Compound & Symmetry & Theory & Fröhlich coupling constant α for holes \\
\hline
BaNd$_{2}$ZnTe$_{5}$ & I4/mcm & ML-r2SCAN meta-GGA & 1.11 \\